Approximate values from a learned model for real and hypothetical materials:

With ML-DD-RSH-CAM, we obtain for the nitrogen vacancy in C4H8N4 (P2_1/c) (remark: further charges may be stable) a (+1/0) donor level above the valence band of 2.8 eV.
Calculations on interstitial Na in Na4ZnAs2 (R-3m) with ML-HSE (remark: further charges may be stable) yield a (+1/0) donor level above the valence band of 1.4 eV.
With ML-HSE, we obtain for indium incorporated on the cadmium sublattice in Na2CaCdF6 (P2_1/c) (remark: further charges may be stable) a (+1/0) donor level above the valence band of 5.8 eV.
With ML-HSE, we obtain for barium incorporated on the rubidium sublattice in RbLiNp2S4 (Cmcm) (remark: further charges may be stable) a (+1/0) donor level above the valence band of 1.5 eV.
Calculations on barium incorporated on the cesium sublattice in CsAcTe2 (P6_3/mmc) with ML-r²SCAN+rVV10 with HSE06 band edges (remark: further charges may be stable) yield a (+1/0) donor level above the valence band of 2.4 eV.
Calculations on Mo on V's site in Sr2VN3 (C2/c) with ML-HSE (remark: further charges may be stable) yield a (+1/0) donor level above the valence band of 2.3 eV.
Calculations on interstitial F in RbPbF5 (Cmcm) with ML-HSE (remark: further charges may be stable) yield a (+1/0) donor level above the valence band of 1.5 eV.
With ML-HSE, we obtain for As vacancy in K2LiAlAs2 (Cmce) (remark: further charges may be stable) a (+1/0) donor level above the valence band of 1.6 eV.